Surrogate-model predictions

At the estimated hybrid DFT (HSE06) level, a complex of As at the Al position and Ga at the Al position in corundum (alumina) (remark: shallow levels aren't counted) shows a (−2/−4) level relative to the valence band maximum of 7.81 eV.